# Output of a DFT surrogate for possibly hypothetical materials

When LaOBr (Pmmn) is calculated with ML-r2SCAN+rVV10 shifted to the HSE06 gap, the refractive index n (λ = 589 nm) is 1.96.
We ran ML-r2SCAN shifted to the HSE06 gap on Ra2CaWO6 (C2/m, monoclinic) and found that its refractive index n (λ = 589 nm) is 2.11.
We ran ML-r2SCAN shifted to the HSE06 gap on CdAuF5 (P-1, triclinic) and found that its refractive index n (λ = 589 nm) is 1.66.
When Ba3Si2AsCN5 (P-1, triclinic) is calculated with ML-r2SCAN+rVV10 shifted to the HSE06 gap, the refractive index n (λ = 589 nm) is 2.32.
We ran ML-r2SCAN+rVV10 shifted to the HSE06 gap on C11H16ClN3O6S2 (P-1, triclinic) and found that its refractive index n (λ = 589 nm) is 1.76.
When Ag5PdF8 (I-4, tetragonal) is calculated with ML-r2SCAN shifted to the HSE06 gap, the refractive index n (λ = 589 nm) is 1.65.
When C6H4N3LiO3S (P2_1/c, monoclinic) is calculated with ML-r2SCAN+rVV10 shifted to the HSE06 gap, the refractive index n (λ = 589 nm) is 1.80.
When InGa2AlS4 (P4_2/m, tetragonal) is calculated with ML-r2SCAN shifted to the HSE06 gap, the refractive index n (λ = 589 nm) is 2.61.